{"compound": "orthorhombic molybdenum trioxide (100)/cubic gadolinium oxide (110) interface", "method": "ML-r2SCAN+rVV10 with HSE06 band edges", "remark": "4f levels left out", "valence offset (film less substrate) [eV]": -2.0}
{"compound": "tetragonal Ba₂HfS₄(001)/monoclinic Ba₃P₁₄(010) interface", "method": "ML-r2SCAN+rVV10 with HSE06 band edges", "valence offset (film less substrate) [eV]": 0.0}
{"compound": "rhombohedral molybdenum disulfide (0001)/rhombohedral boron suboxide (0001) interface", "method": "ML-r2SCAN+rVV10 with HSE06 band edges", "valence offset (film less substrate) [eV]": 2.3}
{"compound": "P63/mmc BN(0001) on I4/mmm Na2HgO2(001), fit 2", "method": "ML-r2SCAN+rVV10 with HSE06 band edges", "valence offset (film less substrate) [eV]": -2.2}